Properties predicted by machine learning for known or invented materials (not calculations):

Formula & Method & Remark & Valence offset (film less substrate) [eV] \\
\hline
Fm-3m CaSe(100) on P6322 BaAl2O4(0001) & ML-r2SCAN+rVV10 with HSE06 band edges & - & 2.71 \\
monoclinic gallium oxide (100)/tetragonal strontium disulfide (112) stack & ML-r2SCAN+rVV10 with HSE06 band edges & - & -3.36 \\
hexagonal zinc oxide (10-10)/tetragonal Ba$_{2}$TiSi$_{2}$O$_{8}$ (110) stack & ML-r2SCAN+rVV10 with HSE06 band edges & - & 1.23 \\
F-43m ScPtSb(110) on P-4m2 AlInAs2(100) [zincblende (110)] & ML-r2SCAN+rVV10 with HSE06 band edges & - & 1.18 \\
cubic cadmium sulfide (110)/monoclinic hafnium triselenide (10-1) stack, fit 4 & ML-r2SCAN+rVV10 with HSE06 band edges & - & -1.27 \\
Immm CsS(011) on R-3m CaCN2(01-12) & ML-r2SCAN+rVV10 with HSE06 band edges & - & 1.32 \\
P63/mmc WSe2(0001) on C2/m ZnV2O6(10-1) & ML-r2SCAN+rVV10 with HSE06 band edges & - & 2.98 \\
cubic scandium oxide (100)/cubic chromium nitride (100) stack & ML-r2SCAN+rVV10 with HSE06 band edges & - & -2.55 \\
P-3m1 BaMg2As2(0001) on Amm2 BaTiO3(100) & ML-r2SCAN+rVV10 with HSE06 band edges & - & 3.03 \\
Fm-3m LiCl(100) on P63/mmc Zr2N2S(0001) & ML-r2SCAN+rVV10 with HSE06 band edges & - & -2.50 \\
P63cm GdInO3(11-20) on P3221 SiO2(01-11) & ML-r2SCAN+rVV10 with HSE06 band edges & 4f levels left out & 1.31 \\
orthorhombic palladium tetrafluoride (100)/cubic barium oxide (100) stack & ML-r2SCAN+rVV10 with HSE06 band edges & - & -1.28 \\
cubic carbon (111)/tetragonal copper cadmium tin sulfide (001) stack & ML-r2SCAN+rVV10 with HSE06 band edges & - & -1.08 \\
rhombohedral bismuth selenide (0001)/tetragonal zirconia (100) stack & ML-r2SCAN+rVV10 with HSE06 band edges & - & 1.06 \\
rhombohedral CaPdF$_{6}$ (01-12)/rhombohedral chromium(III) chloride (0001) stack & ML-r2SCAN+rVV10 with HSE06 band edges & - & -1.65 \\
R-3m NaHoS2(10-14) on R-3 MgPdF6(0001) & ML-r2SCAN+rVV10 with HSE06 band edges & 4f levels left out & 3.25 \\
trigonal InSiTe$_{3}$ (0001)/cubic boron arsenide (100) stack & ML-r2SCAN+rVV10 with HSE06 band edges & - & -0.33 \\
cubic potassium tantalate (110)/cubic gallium arsenide (110) stack & ML-r2SCAN+rVV10 with HSE06 band edges & - & -3.76 \\
Cmc21 Bi2SiO5(100) on Pna21 ZnGeN2(010) & ML-r2SCAN+rVV10 with HSE06 band edges & - & -0.76 \\
C2221 BaNb2O6(001) on I-42d CuGaSe2(101) & ML-r2SCAN+rVV10 with HSE06 band edges & - & -3.10 \\
tetragonal lanthanum copper oxysulfide (001)/tetragonal AlInP$_{2}$ (001) [zincblende (100)] stack & ML-r2SCAN+rVV10 with HSE06 band edges & - & 0.18 \\
tetragonal MgAs$_{4}$ (100)/tetragonal InGaSb$_{2}$ (112) [zincblende (110)] stack & ML-r2SCAN+rVV10 with HSE06 band edges & - & -0.55 \\
cubic calcium sulfide (100)/cubic indium oxide (110) stack & ML-r2SCAN+rVV10 with HSE06 band edges & - & 1.51 \\
Fm-3m KF(100) on I-42d CuInSe2(110) & ML-r2SCAN+rVV10 with HSE06 band edges & - & -4.16 \\
rhombohedral KYS$_{2}$ (0001)/trigonal tin disulfide (0001) stack & ML-r2SCAN+rVV10 with HSE06 band edges & - & 1.75 \\
tetragonal lanthanum copper oxyselenide (102)/cubic NbRuSb (110) stack & ML-r2SCAN+rVV10 with HSE06 band edges & - & -0.72 \\
tetragonal AlInAs$_{2}$ (100) [zincblende (110)]/cubic lead titanate (100) stack, fit 3 & ML-r2SCAN+rVV10 with HSE06 band edges & - & 2.07 \\
cubic silicon (110)/rhombohedral RbHoO$_{2}$ (10-11) stack & ML-r2SCAN+rVV10 with HSE06 band edges & 4f levels left out & 3.05 \\
monoclinic yttrium orthosilicate (20-1)/orthorhombic potassium triselenide (110) stack & ML-r2SCAN+rVV10 with HSE06 band edges & - & -2.42 \\
cubic sodium chloride (110)/tetragonal Sr$_{2}$ZnN$_{2}$ (001) stack & ML-r2SCAN+rVV10 with HSE06 band edges & - & -4.17 \\
cubic titanium nickel tin (110)/orthorhombic barium titanate (100) stack & ML-r2SCAN+rVV10 with HSE06 band edges & - & 2.92 \\
hexagonal indium nitride (10-10)/spinel magnesium orthogermanate (111) stack & ML-r2SCAN+rVV10 with HSE06 band edges & - & 2.30 \\